Values estimated by a neural network for materials that may not exist (not simulated directly)

- cubic double perovskite Rb2NaBiF6: ML-hybrid DFT (HSE06) predicted VBM–CBM gap 6.27 eV
- monoclinic Rb2WBr4F2 [No. 12]: ML-hybrid DFT (HSE06) predicted VBM–CBM gap 1.89 eV